| compound | method | remark | hole barrier from the first layer into the second [eV] |
|---|---|---|---|
| interface of β-Al0.75In0.25GaO3 with β-(Al0.75In0.25)2O3 grown on β-Ga2O3(001) | an ML model of a dielectric-dependent hybrid + SOC | this method failed a lab check | 0.2 |
| interface of K0.5Na0.5TaO3 with La0.5Y0.5ScO3 grown on SrTiO3(001) | an ML model of a dielectric-dependent hybrid + SOC | this method failed a lab check | -0.3 |
| interface of PbTiO3 with KNbO3 grown on Ba0.5Ca0.5ZrO3(001) | an ML model of a dielectric-dependent hybrid + SOC | this method failed a lab check | 0.7 |
| Ba0.5Sr0.5ZrO3/CaZr0.75Ti0.25O3 on SrSnO3(001) | an ML model of a dielectric-dependent hybrid + SOC | this method failed a lab check | -0.2 |
| interface of K0.5Ag0.5Ta0.5Nb0.5O3 with KNbO3 grown on Y0.5Bi0.5ScO3(001) | an ML model of a dielectric-dependent hybrid + SOC | this method failed a lab check | 0.2 |
| interface of PbSnO3 with K0.5Na0.5SbO3 grown on LaAl0.75Sc0.25O3(001) | an ML model of a dielectric-dependent hybrid + SOC | this method failed a lab check | 1.4 |
| LaScO3/AgTa0.5Nb0.5O3 on SrTiO3(001) | an ML model of a dielectric-dependent hybrid + SOC | this method failed a lab check | -0.7 |
| interface of Y0.5Bi0.5Al0.25In0.75O3 with K0.5Na0.5TaO3 grown on PbZr0.25Ti0.75O3(001) | an ML model of a dielectric-dependent hybrid + SOC | this method failed a lab check | 1.0 |
| interface of β-(In0.25Ga0.75)2O3 with β-(Al0.25Ga0.75)2O3 grown on β-Al0.75Ga1.25O3(010) | an ML model of a dielectric-dependent hybrid + SOC | this method failed a lab check | 0.0 |
| LaScO3/SrHfO3 on Ba0.5Pb0.5Zr0.5Ge0.5O3(001) | an ML model of a dielectric-dependent hybrid + SOC | this method failed a lab check | 0.5 |
| interface of K0.5Na0.5TaO3 with AgTaO3 grown on Ba0.5Sr0.5TiO3(001) | an ML model of a dielectric-dependent hybrid + SOC | this method failed a lab check | -0.7 |
| β-Ga2O3/β-AlGaO3 on β-AlIn0.25Ga0.75O3(001) | an ML model of a dielectric-dependent hybrid + SOC | this method failed a lab check | 0.1 |
| interface of β-(In0.25Ga0.75)2O3 with β-Al0.25In0.5Ga1.25O3 grown on β-Al0.25In0.25Ga1.5O3(001) | an ML model of a dielectric-dependent hybrid + SOC | this method failed a lab check | -0.1 |
| interface of NaTaO3 with NaSbO3 grown on BiGaO3(001) | an ML model of a dielectric-dependent hybrid + SOC | this method failed a lab check | 0.4 |
| β-Al1.25Ga0.75O3/β-In0.25Ga1.75O3 on β-Al1.5Ga0.5O3(−201) | an ML model of a dielectric-dependent hybrid + SOC | this method failed a lab check | -0.5 |
| interface of BaTiO3 with LaAl0.5Sc0.5O3 grown on Ba0.5Sr0.5ZrO3(001) | an ML model of a dielectric-dependent hybrid + SOC | this method failed a lab check | 0.4 |